Ga3Pt on amorphous HfO2 | ML-r²SCAN (remark: a learned potential made the glass) | unrelaxed work of separation 0.94 J/m²
W2CuSn (R-3m) | ML-r²SCAN | formation energy 0.26 eV/atom
AgGeAsS (R3m) | ML-r2SCANh | estimated band gap 0.33 eV
Fe0.69Co0.16B0.15 amorphous alloy | ML-r²SCAN (remark: a learned potential made the glass) | formation energy 0.04 eV/atom
a-Te0.46Se0.34Sb0.2 | ML-HSE (remark: a learned potential made the glass) | estimated gap without tail states 1.24 eV
Sc2Cr4Co3C3 (P42/mmc) | ML-r²SCAN | formation energy -0.12 eV/atom
interface between a-Ta2O5 and single-layer MoSe2 | ML-r2SCAN with hybrid band edges (remark: a learned potential made the glass; this method failed a lab check) | electron barrier 0.64 eV
LiMnYbO4 (Imma) | ML-r2SCAN+U | hole mass 4.2 m_e
Mn4BiAs2 (P63/mmc) | ML-r²SCAN | estimated band gap 0.00 eV
SrMgAlInO5 (C2/m) | ML-r²SCAN (remark: without LO-TO splitting) | highest zone-center phonon 813 cm-1
Sr2Cu(SbO4)2 (C2/m), (131) surface | ML-r²SCAN | surface energy 0.81 J/m2
Zn2InGa2AgSe4S3 (I-42m), missing Ag atom (VAg), Δμ at the growth limit of lowest defect ΔH_f | ML-r2SCAN+rVV10 with HSE06 band edges (remark: further charges may be stable) | formation energy with Fermi level in mid gap 0.23 eV